Properties predicted by machine learning for possibly hypothetical materials:

[ML-r2SCAN+rVV10] bilayer NiBiP2Se6 (remark: this method failed a lab check): work of separation = 0.269 J/m²
[ML-r2SCAN+rVV10] bilayer ScPS4 (remark: this method failed a lab check): work of separation = 0.229 J/m²
[ML-r2SCAN+rVV10] CoNiS4 bilayer (remark: this method failed a lab check): work of separation = 0.791 J/m²
[ML-r2SCAN+rVV10] bilayer TaNiTe3 (remark: this method failed a lab check): work of separation = 0.351 J/m²
[ML-r2SCAN+rVV10] bilayer Zn(OH)2 (remark: this method failed a lab check): work of separation = 0.530 J/m²
[ML-r2SCAN+rVV10] PdS bilayer (remark: this method failed a lab check): work of separation = 0.496 J/m²
[ML-r2SCAN+rVV10] AgAlP2Se6 bilayer (remark: this method failed a lab check): work of separation = 0.257 J/m²
[ML-r2SCAN+rVV10] bilayer Cr2Se3 (remark: this method failed a lab check): work of separation = 0.344 J/m²
[ML-r2SCAN+rVV10] MgAs2S4 bilayer (remark: this method failed a lab check): work of separation = 0.285 J/m²
[ML-r2SCAN+rVV10] CdSb2F12 bilayer (remark: this method failed a lab check): work of separation = 0.298 J/m²
[ML-r2SCAN+rVV10] bilayer Ta3SeI7 (remark: this method failed a lab check): work of separation = 0.264 J/m²
[ML-r2SCAN+rVV10] PbS bilayer (remark: this method failed a lab check): work of separation = 0.388 J/m²
[ML-r2SCAN+rVV10] Hf3Te2 bilayer (remark: this method failed a lab check): work of separation = 0.459 J/m²
[ML-r2SCAN+rVV10] Ta2S bilayer (remark: this method failed a lab check): work of separation = 0.622 J/m²
[ML-r2SCAN+rVV10] SiTe2 bilayer (remark: this method failed a lab check): work of separation = 0.296 J/m²
[ML-r2SCAN+rVV10] Bi2Te2Se bilayer (remark: this method failed a lab check): work of separation = 0.294 J/m²
[ML-r2SCAN+rVV10] Mo2TaTe6 bilayer (remark: this method failed a lab check): work of separation = 0.359 J/m²
[ML-r2SCAN+rVV10] CrGeBr3 bilayer (remark: this method failed a lab check): work of separation = 0.213 J/m²
[ML-r2SCAN+rVV10] bilayer AgCN2H3 (remark: this method failed a lab check): work of separation = 0.357 J/m²
[ML-r2SCAN+rVV10] Ta3IrS8 bilayer (remark: this method failed a lab check): work of separation = 0.343 J/m²
[ML-r2SCAN+rVV10] bilayer PdSe (remark: this method failed a lab check): work of separation = 0.573 J/m²
[ML-r2SCAN+rVV10] ThSe2I2 bilayer (remark: this method failed a lab check): work of separation = 0.209 J/m²
[ML-r2SCAN+rVV10] bilayer CrCuP2S6 (remark: this method failed a lab check): work of separation = 0.268 J/m²
[ML-r2SCAN+rVV10] ThTeSe bilayer (remark: this method failed a lab check): work of separation = 0.295 J/m²